Surrogate-model predictions

1. 4H-SiC, nearest-neighbor pair of a C vacancy and Si in place of one C atom: surrogate HSE06 (remark: shallow levels aren't counted) +2/+1 level, VBM-referenced 1.49 eV
2. baddeleyite-type HfO2, titanium dopant on a hafnium site next to a vanadium interstitial: ML-estimated HSE06 hybrid DFT binding energy (positive if they attract) (Ti_Hf(+1) + vanadium_i(+3) → Ti_Hf–vanadium_i(+4)) 0.2 eV
3. bixbyite Y2O3, iron atom at an interstitial site beside chlorine on the oxygen site: ML-predicted HSE06 binding energy (positive if they attract) (Cl_O(+1) + Fe_i(+2) → Cl_O–Fe_i(+3)) -0.41 eV
4. AlN (P63mc), 0 state of Ar on interstitial sites, wurtzite: surrogate r2SCAN kinetic barrier to long-range diffusion 0.89 eV
5. beta-Ga2O3 (C2/m), Li_Ga-W_Ga pair: ML-HSE06 binding energy at E_F = mid-gap 2.47 eV
6. BN (P63/mmc), interstitial Co diffusion, hexagonal, charge +1: ML-estimated r2SCAN hopping barrier for long-range diffusion 0.19 eV
7. monoclinic ZrO2, 1NN complex of an extra Zr atom between lattice sites with the Mn-on-Zr substitution: estimated HSE06 (remark: shallow levels aren't counted) transition level above valence band (0/-1) 4.33 eV
8. alpha-quartz SiO2 (P3221), vacancy of Si next to interstitial Be: ML-estimated HSE06 binding energy (positive if they attract) (between neutral defects) 7.1 eV
9. α-Al2O3, nearest-neighbour configuration of the Sr-on-Al substitution and an interstitial Be atom: estimated HSE06 charge-conserving binding energy for Sr_Al(+1) + Be_i(+2) → Sr_Al–Be_i(+3) -0.11 eV
10. rhombohedral LaAlO3 (R-3c), vacancy of Al next to interstitial Cu: surrogate HSE06 charge-neutral pair binding energy 8.36 eV
11. zinc-blende GaP (F-43m), In on the Ga site next to a C_i interstitial: ML-HSE06 (remark: shallow levels aren't counted) thermodynamic +1/0 level above the valence band 0.59 eV
12. diamond-cubic Ge (Fd-3m), Sb on Ge's site next to interstitial Li: estimated HSE06 neutral-state association energy -0.08 eV
13. tetragonal rutile SnO2, complex of Sr at a site normally held by Sn and the H_i defect at nearest-neighbour separation: surrogate HSE06 complex binding energy for total charge 0 1.08 eV
14. cuprite Cu2O, complex of Sc replacing a Cu atom and a F atom at an interstitial site: ML-HSE06 (remark: shallow levels aren't counted) transition level below conduction band (0/-1) 0.02 eV
15. silicon, Si monovacancy in the first coordination shell of the Cr_i defect: ML-HSE06 energy gain upon v_Si(-1) + Cr_i(+1) → v_Si–Cr_i(0) 2.44 eV
16. Si3N4, Ga on interstitial sites, q = 0, β-phase: ML-estimated HSE06 kinetic barrier to long-range diffusion 0.27 eV